## V2Co3Mo4 (No. 164)
ML-r²SCAN results
elastic shear modulus: 93 GPa